Rough figures, taken from calculations and perturbed at random

1. diamond cubic Si [Fd-3m], N substituting for Si as a nearest neighbour of a vacant Si site: approximate HSE06 E(0/-1) − E_VBM 0.79 eV
2. 4H-SiC [P63mc], Ga in place of one Si atom next to a vacant C site: approximate HSE06 location of ε(+1/0) above the valence band edge 2.32 eV
3. monoclinic ZrO2, complex of a Ge_Zr substitution and substitutional titanium on the zirconium sublattice: approximate HSE06 (remark: the host may rearrange around Ge_Zr–Ti_Zr(+2)) thermodynamic charge transition level (+2/+1) from the valence band 0.85 eV
4. α-quartz SiO2 [P3221], single N atom replacing O paired with one F atom in an interstitial position at nearest-neighbour distance: approximate HSE06 (remark: N_O–F_i can rearrange into a lower defect) location of ε(-1/-2) above the valence band edge 4.42 eV
5. cubic Sc2O3 [Ia-3], extra, interstitial hydrogen atom: approximate HSE06 (+1/-1) level measured from the valence band maximum 3.78 eV
6. beta-Si3N4 [P63/m], O on N's site next to P on Si's site: approximate HSE06 ε(+2/0) referenced to the valence band edge 1.83 eV
7. monoclinic HfO2, F on O's site next to Sr on Hf's site: approximate HSE06 (remark: the host may rearrange around F_O–Sr_Hf(+1)) ε(+1/-1) − E_V 1.55 eV
8. hexagonal La2O3, complex of fluorine on the oxygen site and an extra, interstitial oxygen atom: approximate HSE06 (remark: F_O–O_i(-1) has rearranged away from the named sites; the host may rearrange around F_O–O_i(-3)) transition level above valence band (-1/-3) 4.87 eV
9. zinc-blende SiGe, V_Si-V_Si pair, an ordered alloy: approximate HSE06 (remark: v_Si–v_Si(+1) can rearrange into a lower defect; v_Si–v_Si(0) can rearrange into a lower defect; v_Si–v_Si can rearrange into a lower defect) ε(+1/0) − E_V -0.3 eV
10. alpha-GaN, complex of cadmium at a gallium site and iron on the gallium site: approximate HSE06 (0/-1) level measured from the valence band maximum 0.62 eV
11. w-AlN, Zr on Al's site next to a vacancy of Al: approximate HSE06 (remark: at or just beyond a band edge in HSE06) location of ε(-2/-3) above the valence band edge 5.67 eV
12. h-BN [P63/mmc], interstitial H with the Mg-on-B substitution as its nearest neighbour: approximate HSE06 transition level above valence band (0/-2) 4.6 eV
13. alpha-Al2O3, Hf replacing an Al atom next to La at an Al site: approximate HSE06 (remark: Hf_Al–La_Al(+3) may not be converged) thermodynamic +3/+2 level above the valence band -0.2 eV
14. β-Ga2O3 [C2/m], Be on Ga's site next to a vacancy of Ga: approximate HSE06 (remark: Be_Ga–v_Ga can rearrange into a lower defect) position of the -2/-3 level above the VBM 2.24 eV
15. InGaZnO4 [P2/m], V_O-V_O complex, an ordered alloy: approximate HSE06 transition level for +2/0 relative to the VBM 3.18 eV